ML-r²SCAN predicts that a neutral Ag vacancy in Ag2ZnSiS4 in I-4 (Ag-rich) has a ΔEf of 0.99 eV.

ML-HSE06 predicts that Ca9Al9Zn8Cu4 in I4mm has a predicted energy gap of 0.00 eV.

ML-HSE06 predicts that Bi on the Zn site in Zn4SeS3 in R3m (remark: further charges may be stable) has an E(+1/0) - E_VBM of 1.99 eV.

ML-r²SCAN predicts that NaBa4Al2B8O18I3 in P42nm has a predicted energy gap of 4.06 eV.